Machine-learning estimates, not calculations

| Compound | Theory | Remark | Interface separation energy [J/m^2] |
|---|---|---|---|
| film of HoTl (100) [Pm-3m] on Gd2Ti2O7 (100) [Fd-3m] | ML-predicted r2SCAN+rVV10 | this method failed a lab check: work of separation | 2.47 |
| P63/mmc InSe(0001) on R-3m RbYS2(0001) | ML-predicted r2SCAN+rVV10 | - | 0.23 |
| P4/mmm MnGa(001) on P212121 BaGeO3(001) | ML-predicted r2SCAN+rVV10 | this method failed a lab check: work of separation | 0.86 |
| film of Ta2AlC (0001) [P6_3/mmc] on NbAs2 (20-1) [C2/m] | ML-predicted r2SCAN+rVV10 | - | 4.18 |
| film of Cs2S (001) [Pnma] on CdCN2 (01-12) [R-3m] | ML-predicted r2SCAN+rVV10 | - | 0.47 |
| film of Nb4N5 (100) [I4/m] on TlBiTe2 (01-12) [R-3m] | ML-predicted r2SCAN+rVV10 | this method failed a lab check: work of separation | 0.97 |
| Pnma GeS(001) on Pnma Sr3GeO(100) | ML-predicted r2SCAN+rVV10 | - | 1.18 |
| Fm-3m La(100) on I4/mmm Gd2BiO2(103) | ML-predicted r2SCAN+rVV10 | - | 2.05 |